Estimates, from a fitted model

Columns: ML-estimated Debye characteristic temperature [K]; ML-estimated incompressibility [gigapascals]; ML-estimated thermal conductivity [W m⁻¹ K⁻¹]; ML-estimated Knoop hardness [GPa]
ZrAlCu2: 344 125 38.2 4.94
Sr2CuGe2As2O2: 268 64 2.51 4.71
Ge1.272Si0.318Bi1.94Te5: 159 35.0 0.59 0.80
Li2CoS2 (lithium cobalt sulfide): 346 46.0 3.07 2.40
Bi0.98Zn0.02Au2 [Fd-3m]: 145 109 18.3 1.78
SrSe2: 232 47.0 1.75 2.21
TaIr2Ge2: 218 209 7.8 7.4
HfNb2 intermetallic: 185 140 17.2 2.91
CdPd2 intermetallic [Pnma, #62]: 254 142 73 2.95
Ni3Ag: 344 154 84 2.08
Ag6PbO5 (silver lead oxide) [I4mm, #107]: 181 85 0.94 1.58
RbFe2N2 (rubidium iron nitride): 333 64 7.8 4.55
La0.75Ce0.25SbIr: 224 104 1.22 4.91
Si2Ge: 505 89 75 9.3
Sr3Nb2ZnO9 (strontium niobium zinc oxide): 401 146 2.09 8.7
BV2: 788 237 59 21.7
GdB0.65Rh3C0.35: 316 183 11.5 6.6
CeV2Cd2C (cerium vanadium cadmium carbide): 290 105 2.86 4.45
Be5Pt2 intermetallic: 438 187 40.7 11.0
TbBiTeSO: 196 58 1.11 2.13
PtF2 (platinum fluoride): 224 106 9.1 2.74
Cr2.8Fe0.2C (chromium iron carbide): 643 230 6.6 13.9
OsGe3 (osmium germanide): 352 151 7.5 6.7
SNi0.25Pd0.75Si3: 406 104 7.6 6.9
Ba6Cd23 intermetallic: 176 36.4 19.4 1.48
Ce2Hf3Fe6Cu9P10: 373 135 2.52 7.2
TiLi2Ga intermetallic: 417 57 17.9 3.02
ZrCu2 intermetallic: 307 123 21.8 4.80
YbTlAu4 intermetallic: 146 101 19.1 2.12
LaNi2B2N: 460 177 27.5 11.5
YPd3P (yttrium palladium phosphide) [P4/nmm, #129]: 247 134 10.0 4.88
Sn3Ni2 intermetallic: 283 109 37.1 4.19